# ML estimates for possibly hypothetical materials (not first-principles results)

Formula	Theory	Remark	Work of separation [J/m²]
Imma Zn2SnO4(101) [spinel (111)] on top of F-43m CdS(100), coincidence cell 2	ML-r2SCAN+rVV10	this method failed a lab check	1.5